Estimated by a model fitted to DFT

Sb(0001) on MoSi2(001) (molybdenum disilicide structure) was studied in ML-estimated r2SCAN+rVV10 (remark: this method has passed no lab check, and failed one on pairs that react), where its W<sub>sep</sub> equals 0.95 J m-2. TbZn(111) (Pm-3m) on GaSe(0001) (P-6m2) was studied in ML-estimated r2SCAN+rVV10 (remark: this method failed a lab check: work of separation), where its W<sub>sep</sub> equals 1.84 J m-2. Au(100) (Fm-3m) on Pt<sub>2</sub>Si(112) (I4/mmm) was studied in ML-estimated r2SCAN+rVV10, where its W<sub>sep</sub> equals 2.6 J m-2. Within ML-estimated r2SCAN+rVV10, Ti<sub>3</sub>InN(100) (Pm-3m) on AgAlO<sub>2</sub>(10-10) (P6<sub>3</sub>/mmc) (remark: this method failed a lab check: work of separation) is found to have a W<sub>sep</sub> of 2.01 J m-2. HoTe(100) (Fm-3m) on Ba<sub>2</sub>SnO<sub>4</sub>(001) (I4/mmm) was studied in ML-estimated r2SCAN+rVV10 (remark: this method failed a lab check: work of separation), where its W<sub>sep</sub> equals 1.09 J m-2. Within ML-estimated r2SCAN+rVV10, ErSb(100) (Fm-3m) on GdSb(100) (Fm-3m) is found to have a W<sub>sep</sub> of 1.56 J m-2. P-3m1 Sc2C(01-11) on P-6m2 WC(10-10) was studied in ML-estimated r2SCAN+rVV10, where its W<sub>sep</sub> equals 3.65 J m-2. NbGe<sub>2</sub>(10-11) (P6<sub>2</sub>22) on YbPd(110) (Pm-3m) was studied in ML-estimated r2SCAN+rVV10, where its W<sub>sep</sub> equals 2.61 J m-2. Ti<sub>6</sub>O(0001) (P-31c) on ZrTe<sub>2</sub>(0001) (P-3m1) was studied in ML-estimated r2SCAN+rVV10, where its W<sub>sep</sub> equals 2.02 J m-2. YSi<sub>2</sub>(10-11) (P6/mmm) on ZrIr<sub>3</sub>(111) (Pm-3m) was studied in ML-estimated r2SCAN+rVV10, where its W<sub>sep</sub> equals 3.73 J m-2. Within ML-estimated r2SCAN+rVV10, TaIr<sub>3</sub>(100) (Pm-3m) on ZnGeP<sub>2</sub>(100) (I-42d) (remark: this method failed a lab check: work of separation) is found to have a W<sub>sep</sub> of 3.59 J m-2. Within ML-estimated r2SCAN+rVV10, the MoC(10−10) (tungsten carbide structure)–Pt<sub>3</sub>Sn(111) interface (remark: this method has passed no lab check, and failed one on pairs that react) is found to have a W<sub>sep</sub> of 3.19 J m-2. Fm-3m Rh2P(110) on Pnma PtSi(100) was studied in ML-estimated r2SCAN+rVV10, where its W<sub>sep</sub> equals 2.84 J m-2. Pt<sub>6</sub>Si<sub>5</sub>(001) (P2<sub>1</sub>/m) on BaMg<sub>2</sub>Bi<sub>2</sub>(10-11) (P-3m1) was studied in ML-estimated r2SCAN+rVV10 (remark: this method failed a lab check: work of separation), where its W<sub>sep</sub> equals 1.43 J m-2. Within ML-estimated r2SCAN+rVV10, F-43m AlAs(110) on I4/mmm Th2N2Te(101) is found to have a W<sub>sep</sub> of 0.7 J m-2. Within ML-estimated r2SCAN+rVV10, P-3m1 BaMg2As2(0001) on Pnma LaYO3(110) is found to have a W<sub>sep</sub> of 1.22 J m-2. Within ML-estimated r2SCAN+rVV10, Au(100) (Fm-3m) on SnTe(110) (Fm-3m) (remark: this method failed a lab check: work of separation) is found to have a W<sub>sep</sub> of 1.24 J m-2. Within ML-estimated r2SCAN+rVV10, TaIr<sub>3</sub>(100) (Pm-3m) on NiSb(0001) (P6<sub>3</sub>/mmc) is found to have a W<sub>sep</sub> of 4.51 J m-2. Within ML-estimated r2SCAN+rVV10, the B-terminated YB<sub>2</sub>(0001) (aluminium diboride structure)–Rh(001) interface (remark: this method has passed no lab check, and failed one on pairs that react) is found to have a W<sub>sep</sub> of 6.26 J m-2. Within ML-estimated r2SCAN+rVV10, GaN(110) (F-43m) on Ag<sub>2</sub>GeS<sub>3</sub>(110) (Cmc2<sub>1</sub>) is found to have a W<sub>sep</sub> of 1.17 J m-2. Within ML-estimated r2SCAN+rVV10, InPS<sub>4</sub>(100) (I-4) on RbNdS<sub>2</sub>(10-14) (R-3m) is found to have a W<sub>sep</sub> of 0.32 J m-2. Ta(100) (Im-3m) on TiAlN<sub>2</sub>(001) (P4/mmm) [rock salt (100)] was studied in ML-estimated r2SCAN+rVV10, where its W<sub>sep</sub> equals 3.23 J m-2. Within ML-estimated r2SCAN+rVV10, ZrN(100) (Fm-3m) on TaP(001) (I4<sub>1</sub>md) is found to have a W<sub>sep</sub> of 5.41 J m-2. Within ML-estimated r2SCAN+rVV10, FeB(110) (Pnma) on ZnTe(100) (F-43m) (remark: this method failed a lab check: work of separation) is found to have a W<sub>sep</sub> of 0.98 J m-2.